Estimated by a model fitted to DFT

| Compound | Functional | Ideal work of separation [J/m^2] |
|---|---|---|
| tetragonal W<sub>5</sub>Si<sub>3</sub>(100) with a B2 HoRh(100) overlayer | surrogate r²SCAN+rVV10 | 3.9 |